{"formula": "CsSn5", "sg": "P6/mmm", "case": "(21-31) slab", "xc": "ML-r²SCAN", "surface energy [J m⁻²]": 0.30}
{"formula": "Fm-3m CaS(100) on F-43m CdSe(100)", "xc": "ML-r²SCAN+rVV10 with HSE06 band edges", "VBO (film relative to the substrate) [eV]": -0.70}
{"formula": "YMoN3", "sg": "Pna21", "case": "(100) slab", "xc": "ML-r²SCAN", "surface energy [J m⁻²]": 1.37}
{"formula": "La7NiTa7MoO32", "sg": "P1", "case": "(001) slab", "xc": "ML-r²SCAN", "surface energy [J m⁻²]": 0.97}